| compound | space group | functional | result |
|---|---|---|---|
| Nb₂GaCuSe₅ | P2/m | ML-r²SCAN+rVV10 | plasma energy 1.88 eV |
| MgPd₅Zn₂ | I4/mmm | ML-r2SCAN | bulk elastic modulus 152 GPa |